Estimates for ideal, clean interfaces

Compound; Method; Separation work [J m-2]
P21/c MoO2 (010) with a Pm-3m CuAu3 (111) overlayer; estimated r²SCAN+rVV10; 1
C2/c NdB3O6 (10-1) with a P4/nmm LaOCl (001) overlayer; estimated r²SCAN+rVV10; 0.39
P63/mmc BN (0001) with a R-3m AgScO2 (0001) overlayer; estimated r²SCAN+rVV10; 0.57
P4132 Nb3Al2C (110) with a Fm-3m Co (110) overlayer; estimated r²SCAN+rVV10; 4.18